Compound	Space group	Method	Result
orthorhombic SrRh2O4	Ama2	ML-hybrid DFT (HSE06)	electronic permittivity 5.73
orthorhombic GaBiO3	Pnma	ML-DFT (r2SCAN)	electronic permittivity by r2SCAN 6.08
Mg4HgSe5	P3m1	ML-DFT (r2SCAN)	electronic permittivity by r2SCAN 5.28
monoclinic RbBe2F5	Cc	ML-HSE06, on the structure from r2SCAN	electronic permittivity in HSE06 1.86
orthorhombic CsNdZnS3	Cmcm	ML-DFT (r2SCAN)	electronic permittivity by r2SCAN 4.47
triclinic C14H20CoN8O8	P-1	ML-hybrid DFT (HSE06)	electronic permittivity 2.72
orthorhombic Li2C2O4	P212121	ML-HSE06, on the structure from r2SCAN	electronic permittivity in HSE06 2.36
C14H12N4	P-1	ML-hybrid DFT (HSE06)	electronic permittivity 3.04
monoclinic Li2BaSnSe4	Pc	ML-DFT (r2SCAN)	electronic permittivity by r2SCAN 5.08
tetragonal BaAg2O4	I41/a	ML-hybrid DFT (HSE06)	electronic permittivity 6.04
Al2Zr4O11	C2/c	ML-r2SCANh	electronic permittivity 3.99
monoclinic BaLaErZrO6	Pc	ML-DFT (r2SCAN)	electronic permittivity 4.38
triclinic C9H9NO3	P-1	ML-DFT (r2SCAN)	electronic permittivity by r2SCAN 3.02
monoclinic MnSc2O2S2	Cm	ML-r2SCAN and PBEsol+U	electronic permittivity 7.05
LaBi7Ti6O24	P1	ML-hybrid DFT (HSE06)	electronic permittivity 5.61
W2Te3S	P3m1	ML-r2SCAN and r2SCAN+rVV10	electronic permittivity 13.8